Properties predicted by machine learning for known or invented materials.

ML-DFT (r2SCAN) run on Ag3AlCaFe (P3m1) finished: cohesive energy = 3.24 eV/atom